Estimates, from a fitted model

Ca3Fe2I2O5 / ML-estimated band gap / 2.0 eV